All results below come from a machine-learned surrogate that estimates what the named method would give; none is a calculation or measurement. Some random noise has been added.

Result for substitutional Ni on the Si site paired with a single B interstitial at nearest-neighbour distance in SiGe, ML-estimated HSE06 level, binding energy (separated minus paired, all defects neutral): about 3.1 eV.
The value we adopt for the ML-estimated HSE06 defect-pair binding energy of Mg on the Ge sublattice immediately neighbouring the Nb interstitial in SiGe (F-43m) (remark: all defects neutral) is 2.50 eV.
For one vanadium atom in an interstitial position trapped by a vacancy decorated with two B on adjacent substitutional sites in Si (Fd-3m), the attachment energy (one extra neutral interstitial joining a neutral cluster, positive if bound) at the ML-estimated HSE06 level of theory is 4.2 eV.
When the nearest-neighbour pair of substitutional Bi and S on a host lattice site in silicon is treated with ML-estimated HSE06, the pair binding energy (energy of the isolated neutral defects minus that of the neutral pair) is 1.1 eV.
The short answer is that the ML-estimated HSE06 binding energy (neutral pair relative to its separate neutral parts, positive if bound) for the nearest-neighbour pair of a single S interstitial and substitutional N on the Ge site in Ge (Fd-3m) is about 2.4 eV.
The ML-estimated HSE06 interstitial detachment energy (cost of moving the added interstitial far from the cluster, all species neutral) for Ta at an interstitial site held at a single BeV defect in germanium is 3.5 eV.
